Surrogate-model predictions

Within surrogate r²SCAN+rVV10, tantalum digermanide (0001)/sodium(111) is found to have a work of separation per unit area of 1.1 J/m^2.

Fm-3m Li2Te(111) on F-43m SiGe(110) was studied in surrogate r²SCAN+rVV10, where its work of separation per unit area equals 0.5 J/m^2.

dicobalt silicide (100)/titanium diselenide (0001) was studied in surrogate r²SCAN+rVV10, where its work of separation per unit area equals 1.8 J/m^2.

titanium monoboride (210)/strontium selenide (100) was studied in surrogate r²SCAN+rVV10 (remark: this method failed a lab check: work of separation), where its work of separation per unit area equals 1.3 J/m^2.

PdCoO₂(011̄2)/MgPSe₃(0001) was studied in surrogate r²SCAN+rVV10 (remark: this method failed a lab check: work of separation), where its work of separation per unit area equals 0.6 J/m^2.

Within surrogate r²SCAN+rVV10, lutetium niobate (010)/cubic zinc sulfide (110) is found to have a work of separation per unit area of 0.5 J/m^2.

Within surrogate r²SCAN+rVV10, CoGa(110)/potassium hydride (100) (remark: this method failed a lab check: work of separation) is found to have a work of separation per unit area of 0.5 J/m^2.

Within surrogate r²SCAN+rVV10, tin(110)/lithium sulfide (110) (remark: this method failed a lab check: work of separation) is found to have a work of separation per unit area of 0.4 J/m^2.

SmRh(100)/indium(101) was studied in surrogate r²SCAN+rVV10, where its work of separation per unit area equals 2.9 J/m^2.

palladium diarsenide (100)/lead selenide (100) was studied in surrogate r²SCAN+rVV10 (remark: this method failed a lab check: work of separation), where its work of separation per unit area equals 0.9 J/m^2.

Within surrogate r²SCAN+rVV10, I4/mcm Cr5B3(001) on Cmcm InPO4(011) (remark: this method failed a lab check: work of separation) is found to have a work of separation per unit area of 2.7 J/m^2.

Within surrogate r²SCAN+rVV10, chromium antimonide (101̄0)/titanium monoboride (101) is found to have a work of separation per unit area of 2.6 J/m^2.

Within surrogate r²SCAN+rVV10, iron(110)/BaNbO₃(100) is found to have a work of separation per unit area of 2.6 J/m^2.

Within surrogate r²SCAN+rVV10, zirconium dodecaboride (100)/Ti₆Ge₅(010) is found to have a work of separation per unit area of 3.2 J/m^2.

Within surrogate r²SCAN+rVV10, Cu₃Al(100)/PtIn₂(111) is found to have a work of separation per unit area of 1.9 J/m^2.

Within surrogate r²SCAN+rVV10, NbPd₃(001)/iron(II,III) oxide (100) is found to have a work of separation per unit area of 2.7 J/m^2.

Within surrogate r²SCAN+rVV10, NiMnSb(100)/ScNiSb(110) (remark: this method failed a lab check: work of separation) is found to have a work of separation per unit area of 2.6 J/m^2.

copper(111)/OsAl₂(001) was studied in surrogate r²SCAN+rVV10 (remark: this method failed a lab check: work of separation), where its work of separation per unit area equals 3.1 J/m^2.

Within surrogate r²SCAN+rVV10, Na(110) on BN(0001) (layered boron nitride structure) (remark: this method failed its lab check) is found to have an interface separation energy of 0.2 J/m^2.

Within surrogate r²SCAN+rVV10, gallium(010) bonded to ditantalum silicide (112) (CuAl2 structure) (remark: this method has passed no lab check, and failed one on pairs that react) is found to have an interface separation energy of 2.9 J/m^2.

Ru(0001) on PbF2(110) (fluorite structure) was studied in surrogate r²SCAN+rVV10 (remark: this method failed a lab check: a work of adhesion's change between two substrates), where its interface separation energy equals 0.9 J/m^2.

Within surrogate r²SCAN+rVV10, HoHg(111)/lead(100) is found to have a work of separation per unit area of 1.8 J/m^2.

F-43m LiZnP(110) on F-43m CdTe(110) was studied in surrogate r²SCAN+rVV10, where its work of separation per unit area equals 0.3 J/m^2.

Within surrogate r²SCAN+rVV10, Fm-3m ZrN(100) on P4/mbm RbAlF4(001) (remark: this method failed a lab check: work of separation) is found to have a work of separation per unit area of 0.2 J/m^2.

I4/mmm WSi2(001) on F-43m SiC(100) was studied in surrogate r²SCAN+rVV10 (remark: this method failed a lab check: work of separation), where its work of separation per unit area equals 3.9 J/m^2.

Within surrogate r²SCAN+rVV10, P-6m2 MoP(10-10) on P63/mmc Ti(10-10) is found to have a work of separation per unit area of 4.7 J/m^2.

lithium orthoniobate (100)/palladium diselenide (001) was studied in surrogate r²SCAN+rVV10, where its work of separation per unit area equals 0.4 J/m^2.

nickel monoboride (010)/lanthanum dihydride (111) was studied in surrogate r²SCAN+rVV10, where its work of separation per unit area equals 2 J/m^2.

lead(100)/trinickel diselenide (101̄1) was studied in surrogate r²SCAN+rVV10, where its work of separation per unit area equals 0.9 J/m^2.

cobalt monogermanide (100)/LiTa₃O₈(110) was studied in surrogate r²SCAN+rVV10 (remark: this method failed a lab check: work of separation), where its work of separation per unit area equals 0.7 J/m^2.

vanadium aluminum carbide (101̄0)/molybdenum monocarbide (101̄1) was studied in surrogate r²SCAN+rVV10, where its work of separation per unit area equals 2.7 J/m^2.

Within surrogate r²SCAN+rVV10, molybdenum phosphide (101̄1)/diyttrium carbide (0001) is found to have a work of separation per unit area of 3.1 J/m^2.